Values estimated by a neural network for materials that may not exist

amorphous Zn64Si36 oxide by ML-r²SCAN+rVV10 (remark: a learned potential made the glass) → formation energy -2.21 eV/atom
amorphous ZnWSiOx (Zn:W:Si = 64:31:5) by ML-r²SCAN+rVV10 (remark: a learned potential made the glass) → formation energy -1.98 eV/atom
amorphous tantalum aluminum oxide (Al/(Ta+Al) = 0.21) by ML-r²SCAN+rVV10 (remark: a learned potential made the glass) → formation energy -3.05 eV/atom
amorphous ZrWLaOx (Zr:W:La = 55:28:17) by ML-r²SCAN+rVV10 (remark: a learned potential made the glass) → formation energy -3.22 eV/atom
amorphous Hf58Si17Al13Zr12 oxide by ML-r²SCAN+rVV10 (remark: a learned potential made the glass) → formation energy -3.52 eV/atom
amorphous Ge–Si–Se (29 at.% Ge, 37 at.% Si and 34 at.% Se) by ML-r²SCAN+rVV10 (remark: a learned potential made the glass) → formation energy -0.06 eV/atom
amorphous Si-Al-B-O-N (cation ratio Si:Al:B = 75:16:9, N/(N+O) = 0.12) by ML-r²SCAN+rVV10 (remark: a learned potential made the glass) → formation energy -2.68 eV/atom
amorphous gallium zinc oxide (Zn/(Ga+Zn) = 0.14) by ML-r²SCAN+rVV10 (remark: a learned potential made the glass) → formation energy -1.95 eV/atom
amorphous Ni–Hf–Zr (75 at.% Ni, 15 at.% Hf and 10 at.% Zr) by ML-DFT-r2SCAN (remark: a learned potential made the glass) → formation energy -0.29 eV/atom
amorphous SnZnInNbOx (Sn:Zn:In:Nb = 56:23:16:5) by ML-r²SCAN+rVV10 (remark: a learned potential made the glass) → formation energy -1.80 eV/atom
amorphous SiCaPOx (Si:Ca:P = 56:27:17) by ML-r²SCAN+rVV10 (remark: a learned potential made the glass) → formation energy -2.99 eV/atom
amorphous Zr–Co–Ta (70 at.% Zr, 24 at.% Co and 6 at.% Ta) by ML-DFT-r2SCAN (remark: a learned potential made the glass) → formation energy 0.00 eV/atom
amorphous Si34Te25Al26Co15 oxynitride with 46% N by ML-r²SCAN+rVV10 (remark: a learned potential made the glass) → formation energy -1.65 eV/atom
amorphous hafnium barium silicon oxide (Ba/(Hf+Ba+Si) = 0.1, Si/(Hf+Ba+Si) = 0.07) by ML-r²SCAN+rVV10 (remark: a learned potential made the glass) → formation energy -3.66 eV/atom
amorphous SiTiBLiOx (Si:Ti:B:Li = 56:22:13:9) by ML-r²SCAN+rVV10 (remark: a learned potential made the glass) → formation energy -2.95 eV/atom
amorphous GaLaZrOx (Ga:La:Zr = 54:37:9) by ML-r²SCAN+rVV10 (remark: a learned potential made the glass) → formation energy -2.85 eV/atom
amorphous Sb–Se–S (20 at.% Sb, 53 at.% Se and 27 at.% S) by ML-r²SCAN+rVV10 (remark: a learned potential made the glass) → formation energy -0.01 eV/atom
amorphous SnTiZnOx (Sn:Ti:Zn = 51:32:17) by ML-r²SCAN+rVV10 (remark: a learned potential made the glass) → formation energy -2.26 eV/atom
amorphous TaGaOx (Ta:Ga = 50:50) by ML-r²SCAN+rVV10 (remark: a learned potential made the glass) → formation energy -2.58 eV/atom
amorphous Si44Al43Ca13 oxide by ML-r²SCAN+rVV10 (remark: a learned potential made the glass) → formation energy -3.13 eV/atom
amorphous AlSiTiLaOx (Al:Si:Ti:La = 51:25:17:7) by ML-r²SCAN+rVV10 (remark: a learned potential made the glass) → formation energy -3.21 eV/atom
amorphous Ni46B35Zr19 oxide by ML-r²SCAN+rVV10 (remark: a learned potential made the glass) → formation energy -2.48 eV/atom
amorphous TaYZrTiOx (Ta:Y:Zr:Ti = 46:20:17:17) by ML-r²SCAN+rVV10 (remark: a learned potential made the glass) → formation energy -3.36 eV/atom
amorphous As40Ge21Te39 by ML-r²SCAN+rVV10 (remark: a learned potential made the glass) → formation energy 0.09 eV/atom
amorphous TeBiZrHfOx (Te:Bi:Zr:Hf = 46:27:22:5) by ML-r²SCAN+rVV10 (remark: a learned potential made the glass) → formation energy -1.88 eV/atom
amorphous Si-Mg-O-N (cation ratio Si:Mg = 85:15, N/(N+O) = 0.06) by ML-r²SCAN+rVV10 (remark: a learned potential made the glass) → formation energy -2.82 eV/atom
amorphous GaB (atomic ratio Ga:B = 30:70, ρ = 1.830 g/cm³) by ML-r²SCAN+rVV10 (remark: a learned potential made the glass) → formation energy 0.34 eV/atom
amorphous As–Sb–Te–Se (10 at.% As, 17 at.% Sb, 13 at.% Te and 60 at.% Se) by ML-r²SCAN+rVV10 (remark: a learned potential made the glass) → formation energy -0.04 eV/atom
amorphous tin lanthanum oxide (La/(Sn+La) = 0.18) by ML-r²SCAN+rVV10 (remark: a learned potential made the glass) → formation energy -2.08 eV/atom
amorphous Ca–Ga–P (75 at.% Ca, 11 at.% Ga and 14 at.% P) by ML-DFT-r2SCAN (remark: a learned potential made the glass) → formation energy -0.34 eV/atom
amorphous Hf–Te–Se (15 at.% Hf, 60 at.% Te and 25 at.% Se) by ML-r²SCAN+rVV10 (remark: a learned potential made the glass) → formation energy -0.31 eV/atom
amorphous ZrBiAlNbOx (Zr:Bi:Al:Nb = 64:30:3:3) by ML-r²SCAN+rVV10 (remark: a learned potential made the glass) → formation energy -2.99 eV/atom